Surrogate-model predictions

Task: estimate the ML-estimated r2SCAN+rVV10 result for a film of hexagonal TiB2 (0001) on tetragonal BiOF (001) (remark: this method failed a lab check: work of separation).
Answer: work of separation 2.6 J m⁻²

Task: estimate the ML-estimated r2SCAN+rVV10 result for a film of fluorite-type NiSi2 (110) on rock-salt InTe (110).
Answer: work of separation 0.9 J m⁻²

Q: What does ML-estimated r2SCAN+rVV10 give for a film of cubic CoAl (110) on WC-type MoP (10-10)?
A: The work of separation is 3.1 J m⁻².

Task: estimate the ML-estimated r2SCAN+rVV10 result for Fm-3m Cu(111) on P63/mmc Li3P(0001) (remark: this method failed a lab check: work of separation).
Answer: work of separation 1.2 J m⁻²

Task: estimate the ML-estimated r2SCAN+rVV10 result for a film of oP10-CrB4 (001) on tetragonal CdAs2 (110) (remark: this method failed a lab check: work of separation).
Answer: work of separation 1.5 J m⁻²

Q: What does ML-estimated r2SCAN+rVV10 give for a film of orthorhombic V2C (110) on cubic LaZn (100)?
A: The work of separation is 3.5 J m⁻².

Q: What does ML-estimated r2SCAN+rVV10 give for a film of tetragonal NbTe4 (110) on hcp Os (10-10)?
A: The work of separation is 2 J m⁻².

Q: What does ML-estimated r2SCAN+rVV10 give for a film of hexagonal TiSe (10-10) on tetragonal Pt3Ge (101)?
A: The work of separation is 2.1 J m⁻².

Task: estimate the ML-estimated r2SCAN+rVV10 result for a film of WC-type MoP (0001) on half-Heusler LiAlSi (110) (remark: this method failed a lab check: work of separation).
Answer: work of separation 3.4 J m⁻²

Q: What does ML-estimated r2SCAN+rVV10 give for a film of CsCl-type YbPd (111) on tetragonal YB4 (100)?
A: The work of separation is 3 J m⁻².

Task: estimate the ML-estimated r2SCAN+rVV10 result for a film of orthorhombic BaPd (010) on monoclinic Al2O3 (100) (remark: this method failed a lab check: work of separation).
Answer: work of separation 0.5 J m⁻²

Task: estimate the ML-estimated r2SCAN+rVV10 result for Cmc21 MoP2(111) on Pnma Sb2Se3(100) (remark: this method failed a lab check: work of separation).
Answer: work of separation 0.7 J m⁻²